Surrogate-model predictions

α-quartz SiO2, substitutional Zn on the Si sublattice beside substitutional Li on the Si sublattice / estimated HSE06 (remark: shallow levels aren't counted) / transition level below conduction band (0/-1): 5.27 eV
ZB GaAs, first-neighbour pair formed by a single Al atom replacing Ga and the Ga_i defect / surrogate HSE06 / binding energy, neutral complex from neutral partners: 0.18 eV
beta-Ga2O3, substitutional Fe on the Ga site with As occupying one Ga site as its nearest neighbour / surrogate HSE06 (remark: shallow levels aren't counted) / transition level above valence band (+3/+2): 0.08 eV
zinc-blende InP, Ti occupying one In site next to a single La atom replacing In / ML-estimated HSE06 / fixed-charge binding energy for La_In(0) + Ti_In(0) → La_In–Ti_In(0): 0.09 eV
SiGe, ordered as zinc blende (the real alloy is random), P on the Ge site beside substitutional O on the Si sublattice / estimated HSE06 / binding energy (positive if they attract) (O_Si(-1) + P_Ge(+1) → O_Si–P_Ge(0)): 1.29 eV
diamond cubic Si (Fd-3m), Si_i defect and one Li atom in an interstitial position side by side / estimated HSE06 (remark: shallow levels aren't counted) / transition level above valence band (+1/0): 0.6 eV
4H-SiC, Si vacancy paired with interstitial Cu / surrogate HSE06 (remark: shallow levels aren't counted) / location of ε(0/-1) above the valence band edge: 1.6 eV
polar orthorhombic HfO2, Se on O's site next to Sr on Hf's site / estimated HSE06 (remark: shallow levels aren't counted) / transition level above valence band (+4/+2): 1.22 eV
hexagonal La2O3 (P-3m1), Zr_La substitution beside substitutional Mn on the La sublattice / ML-HSE06 / defect-pair binding energy for Mn_La(+1) + Zr_La(+1) → Mn_La–Zr_La(+2): 0.21 eV
HfZrO4 (Pc), one B atom in place of a host Zr atom and a single Ga atom replacing Zr side by side, an ordered alloy / ML-HSE06 / binding energy with pair and constituents neutral: 1.09 eV
monoclinic ZrO2, Si_Zr-Sn_Zr complex / ML-estimated HSE06 / binding energy (Fermi level at mid-gap): 0.31 eV
α-Al2O3 (R-3c), nearest-neighbor pair of P in place of one O atom and a B_Al substitution / ML-estimated HSE06 (remark: shallow levels aren't counted) / +3/+1 transition level relative to the CBM (downward): 5.6 eV
zinc-blende GaP (F-43m), lithium replacing a gallium atom paired with nitrogen on the phosphorus site / ML-estimated HSE06 / energy lowering upon pairing, Li_Ga(-1) + N_P(0) → Li_Ga–N_P(-1): 0.63 eV
2H-MoS2, single Na interstitial and Sc on the Mo sublattice on neighbouring sites / surrogate HSE06 / Fermi-level-dependent binding energy at mid-gap: 0.87 eV
SnO2 (P42/mnm), interstitial Sr, q = +2, rutile / ML-r2SCAN / activation energy for migration: 0.56 eV
bulk hexagonal BN, nearest-neighbour configuration of a single Ta atom replacing B and an empty B lattice site / estimated HSE06 / association energy for Ta_B(+1) + v_B(-1) → Ta_B–v_B(0): 4.33 eV
MgO (Fm-3m), interstitial sulfur diffusion, rock-salt, charge -2 / surrogate r2SCAN / migration energy: 1.6 eV
rhombohedral LaAlO3 (R-3c), N at an interstitial site adjacent to the Ta_La substitutional defect / surrogate HSE06 / binding energy of the neutral pair: 3.09 eV
bixbyite In2O3, Na_In bound to a nearest-neighbour In vacancy with charge -5 / ML-HSE06 / activation energy for migration: 1.93 eV
AlN (P63mc), As migration by the interstitial mechanism, wurtzite, charge 0 / surrogate r2SCAN / kinetic barrier to long-range diffusion: 1.23 eV
zinc-blende ZnSe (F-43m), Zn vacancy next to an extra, interstitial O atom / surrogate HSE06 (remark: shallow levels aren't counted) / transition level above valence band (-1/-2): 1.11 eV
C (Fd-3m), Cd_int carrying total charge +2, diamond-cubic / estimated HSE06 / diffusion barrier: 2.87 eV
wurtzite ZnO, nearest-neighbor pair of a Zn_i interstitial and Ge at a Zn site / surrogate HSE06 / binding energy for E_F pinned at the valence band's top: -1.79 eV
beta-Si3N4, O_N-Sc_Si pair / estimated HSE06 / binding energy at E_F = mid-gap: 1.61 eV